These calculated values have been blurred a little, so none is exact

monoclinic HfO2, S on O's site next to Sc on Hf's site
functional: approximate HSE06
remark: S_O–Sc_Hf(+5) may not be converged; a level of S_O–Sc_Hf may be missing
+5/+3 level, VBM-referenced: 1.12 eV

4H-SiC in P63mc, beryllium substituting for silicon next to magnesium on the silicon site
functional: approximate HSE06
stabilization energy of the pair in Be_Si(0) + Mg_Si(0) → Be_Si–Mg_Si(0): 0.65 eV